Machine-learning estimates for real and hypothetical materials (not calculations).

[ML-r²SCAN with HSE06's shift] amorphous boron yttrium oxynitride (B₀.₉₇Y₀.₀₃O₀.₈₁₄N₀.₄₅₈) (remark: a learned potential made the glass; this method failed a lab check): predicted Tauc band gap = 5.30 eV
[ML-r²SCAN with HSE06's shift] amorphous silicon tantalum oxynitride (Si₀.₈₇Ta₀.₁₃O₁.₅₀₂N₀.₃₇₅) (remark: a learned potential made the glass; this method failed a lab check): predicted Tauc band gap = 4.31 eV
[ML-r²SCAN with HSE06's shift] amorphous Si69B26Ge5 oxide (remark: a learned potential made the glass; this method failed a lab check): predicted Tauc band gap = 7.10 eV
[ML-r²SCAN with HSE06's shift] a-Se₀.₆₉Sn₀.₁₇Sb₀.₀₈Te₀.₀₆ (remark: a learned potential made the glass; this method failed a lab check): predicted Tauc band gap = 1.09 eV
[ML-r²SCAN with HSE06's shift] a-B₀.₇₉Hf₀.₁₁Si₀.₁O₁.₆ (remark: a learned potential made the glass; this method failed a lab check): predicted Tauc band gap = 6.81 eV
[ML-r²SCAN with HSE06's shift] amorphous Al51Hf49 oxide (remark: a learned potential made the glass; this method failed a lab check): predicted Tauc band gap = 5.75 eV
[ML-r²SCAN with HSE06's shift] amorphous aluminum phosphorus boron silicon oxynitride (Al₀.₄₁P₀.₂₄B₀.₂₂Si₀.₁₃O₀.₈₆₅N₀.₆₂₇) (remark: a learned potential made the glass; this method failed a lab check): predicted Tauc band gap = 5.22 eV
[ML-r²SCAN with HSE06's shift] a-Si₀.₅P₀.₄₃Mg₀.₀₇O₂.₁₅ (remark: a learned potential made the glass; this method failed a lab check): predicted Tauc band gap = 7.59 eV
[ML-r²SCAN with HSE06's shift] amorphous titanium magnesium aluminum oxynitride (Ti₀.₈₁Mg₀.₁₂Al₀.₀₇O₀.₉₂₃N₀.₆₁₅) (remark: a learned potential made the glass; this method failed a lab check): predicted Tauc band gap = 3.10 eV
[ML-r²SCAN with HSE06's shift] amorphous Y48B26Si26 oxide (remark: a learned potential made the glass; this method failed a lab check): predicted Tauc band gap = 6.27 eV
[ML-r²SCAN with HSE06's shift] a-Ti₀.₆₃Al₀.₁₄Bi₀.₁₂Ta₀.₁₁O₁.₉₃ (remark: a learned potential made the glass; this method failed a lab check): predicted Tauc band gap = 3.96 eV
[ML-r²SCAN with HSE06's shift] amorphous silicon barium aluminum oxynitride (Si₀.₇₆Ba₀.₁₄Al₀.₁O₁.₀₀₁N₀.₅₃₉) (remark: a learned potential made the glass; this method failed a lab check): predicted Tauc band gap = 5.19 eV
[ML-r²SCAN with HSE06's shift] a-As₀.₅₁Si₀.₂₄Ge₀.₁₃S₀.₁₂ (remark: a learned potential made the glass; this method failed a lab check): predicted Tauc band gap = 1.04 eV
[ML-r²SCAN with HSE06's shift] a-Si₀.₇₄Ti₀.₁₄B₀.₁₂O₁.₉₄ (remark: a learned potential made the glass; this method failed a lab check): predicted Tauc band gap = 5.11 eV
[ML-r²SCAN with HSE06's shift] a-Ta₀.₇₆Sn₀.₂₄O₂.₃₈ (remark: a learned potential made the glass; this method failed a lab check): predicted Tauc band gap = 4.48 eV
[ML-r²SCAN with HSE06's shift] amorphous Al68Ba32 oxynitride with 30% N (remark: a learned potential made the glass; this method failed a lab check): predicted Tauc band gap = 3.79 eV
[ML-r²SCAN with HSE06's shift] amorphous silicon magnesium oxynitride (Si₀.₈₁Mg₀.₁₉O₁.₂₀₇N₀.₄₀₂) (remark: a learned potential made the glass; this method failed a lab check): predicted Tauc band gap = 5.62 eV
[ML-r²SCAN with HSE06's shift] a-Ta₀.₇₇Ca₀.₂₃O₂.₁₆ (remark: a learned potential made the glass; this method failed a lab check): predicted Tauc band gap = 4.78 eV
[ML-r²SCAN with HSE06's shift] a-Ge₀.₉Sr₀.₁O₁.₉ (remark: a learned potential made the glass; this method failed a lab check): predicted Tauc band gap = 4.50 eV
[ML-r²SCAN with HSE06's shift] a-Ti₀.₇₄Nb₀.₂₃Zr₀.₀₃O₂.₁₂ (remark: a learned potential made the glass; this method failed a lab check): predicted Tauc band gap = 4.04 eV
[ML-r²SCAN with HSE06's shift] amorphous zirconium aluminum oxynitride (Zr₀.₇₈Al₀.₂₂O₀.₉₄₅N₀.₆₃) (remark: a learned potential made the glass; this method failed a lab check): predicted Tauc band gap = 3.31 eV
[ML-r²SCAN with HSE06's shift] amorphous As69Al22Ca9 oxide (remark: a learned potential made the glass; this method failed a lab check): predicted Tauc band gap = 4.65 eV
[ML-r²SCAN with HSE06's shift] a-Al₀.₈₅Hf₀.₀₇Si₀.₀₈O₁.₅₇ (remark: a learned potential made the glass; this method failed a lab check): predicted Tauc band gap = 5.96 eV
[ML-r²SCAN with HSE06's shift] a-Se₀.₆₅Ge₀.₂₉Te₀.₀₆ (remark: a learned potential made the glass; this method failed a lab check): predicted Tauc band gap = 1.55 eV